ML-r2SCAN predicts that the (001) face of Ba8Sr4GaAu9 (space group Cm, No. 8) has a r²SCAN adsorption energy of NH3 of -0.72 eV.